ZrRuMg2 intermetallic (#123) was studied in ML-r2SCAN meta-GGA, where its formation energy per atom equals -0.19 eV/atom.